Surrogate-model predictions

Within ML-estimated r2SCAN+rVV10, Co2MnSi(110) on NdScO3(100) (remark: this method failed a lab check: work of separation) is found to have an ideal work of separation (W_sep) of 1.74 J/m².